However they are worded, all statements below give machine-learned estimates of the named method's results, not calculations or measurements. Some random noise has been added.

According to ML-estimated r2SCAN+rVV10, the relaxed separation energy per unit area for Al(001) in contact with rock salt-type MgO(001) across an interface containing F at an areal density of 2.5 nm^-2 (remark: this method failed a lab check: a work of adhesion's change between two substrates) equals about 0.76 J/m2.
ML-estimated r2SCAN | interstitial Zr at the Si(111) face beneath a layer of CoSi (remark: an idealized interface) | minimum segregation energy (interface minus semiconductor interior, at the most favourable site) | -3.22 eV
For a layer of CuAu(101) on a substrate of anti-CdI2-type Ta2C(01-11) with N at an areal density of 3.8 nm^-2 sandwiched between them (remark: not checked against measurements), we find the ML-estimated r2SCAN impurity-modified work of separation to be 1.53 J/m2.
When the Sn_Ge–Co_Ge pair in Ge is treated with ML-estimated HSE06, the binding energy of the complex for neutral defects (energy released on pairing) is about -0.04 eV.
For wurtzite-type ZnO(10-10) coated with In(101), with S at 11.9 atoms per nm² at the boundary (remark: not checked against measurements), the relaxed work of adhesion at the ML-estimated r2SCAN level of theory is about 0.8 J/m2.
